Machine-learning estimates, not calculations

estimated r2SCAN predicts that migration of the Cr interstitial in wurtzite zinc(II) oxide (No. 186) (q=+1) has a migration barrier of 0.67 eV.
ML-HSE06 gives Cr migration by the interstitial mechanism in In2O3 (Ia-3) (bixbyite, charge +4) a migration barrier of 1.19 eV.
estimated r2SCAN predicts that O-vacancy-assisted migration of O-site S in bixbyite scandia (No. 206) (q=+2) has a migration barrier of 1.97 eV.
ML-estimated r2SCAN gives migration of the Pd interstitial in zinc-blende aluminum arsenide (No. 216) (q=+2) a migration barrier of 0.82 eV.
ML-predicted r2SCAN gives Hf migration by the vacancy mechanism in SiC (F-43m) (3C, on Si's site, paired with a vacancy of Si, charge +1) a migration barrier of 5.35 eV.
surrogate HSE06 predicts that Co migration by the interstitial mechanism in HfSiO4 (I41/amd) (zircon-type, charge +2) has a migration barrier of 0.58 eV.
estimated HSE06 predicts that O-vacancy-assisted migration of O-site Cl in bixbyite yttria (No. 206) (q=+3) has a migration barrier of 1.8 eV.
estimated HSE06 predicts that migration of the Au interstitial in orthorhombic yttrium trifluoride (No. 62) (q=-1) has a migration barrier of 0.97 eV.
ML-estimated r2SCAN predicts that N migration by the vacancy mechanism in HfO2 (P21/c) (monoclinic, on O's site, paired with a vacancy of O, charge -1) has a migration barrier of 2.98 eV.
ML-estimated r2SCAN predicts that K migration by the interstitial mechanism in SnO2 (P42/mnm) (rutile, charge +1) has a migration barrier of 0.42 eV.